Surrogate-model predictions

According to ML-HSE06 hybrid DFT, Br on C's site next to P on C's site in 4H-SiC [P63mc] has a pairing energy for (Br(C)-P(C))[+] formed from Br(C)[0] + P(C)[+] (> 0 is attractive) of -0.15 eV.
At the surrogate r2SCAN meta-GGA level, W(i) migration in ordered zinc-blende In0.5Ga0.5As (q=+3) shows a migration barrier of 1.36 eV.
At the ML-HSE06 hybrid DFT level, a nearest-neighbor V(Ga)–Li(i) pair in beta-gallium oxide [C2/m, monoclinic] shows a pairing energy for neutral pair from neutral constituents (> 0 is attractive) of 4.49 eV.
According to ML-predicted HSE06 hybrid DFT, vacancy-mediated Mn diffusion on the Al sublattice in corundum alumina (q=-1) has a migration barrier of 2.77 eV.